# Estimates from a network trained on simulations for known or invented materials (not first-principles results)

We ran ML-r2SCAN meta-GGA on KZnGaP2 (Pca2_1) and found that its hole density of states mass is 1.60 m_e.
When Ho7FeBr12 (R-3) is calculated with ML-r2SCAN+rVV10 shifted to the HSE06 gap (remark: 4f levels left out), the estimated onset above band gap is 0.141 eV.
We ran ML-r2SCAN meta-GGA on Mn3CuAl4 (Pmmm) and found that its Poisson ratio is 0.201.
We ran ML-r2SCAN+rVV10 on a Ti3InN(111)/Mo5Ge3(100) junction and found that its contact potential is 0.33 eV.
When Ba2Mn8Zn7Pd7F49 (P21) is calculated with ML-r2SCAN+U and HSE06, the largest harvesting figure is 0.39 GPa.
When Mn3PtSb2 (P-4m2) is calculated with ML-r2SCAN meta-GGA, the interband ε2 (5 eV) is 8.8.
When a neutral Zr vacancy defect (Vac_Zr) in Zr5AlB2 (I4/mcm) (under zirconium-rich conditions) is calculated with ML-r2SCAN meta-GGA, the change of net moment is -0.52 μB.
We ran ML-r2SCAN meta-GGA on Ni3Au4Ge4 (Immm) and found that its permittivity at 633 nm (ε1) is -6.5.
We ran ML-r2SCAN + spin-orbit coupling on Li2YTmSe4 (P2/m) and found that its valence spin splitting coefficient α is 0.0000 eV Å.
When Ca2Ag3Al5 (Ibam) is calculated with ML-r2SCAN meta-GGA, the reflectance (550 nm) is 54.2 %.
When NiHo2O4 (P4_122) is calculated with ML-r2SCAN meta-GGA, the hole mass (in the ab plane) is 5.8 m_e.
When HfSiAg4Hg2S2O6 (Cm) is calculated with ML-r2SCAN meta-GGA, the zero point energy is 50.3 meV/atom.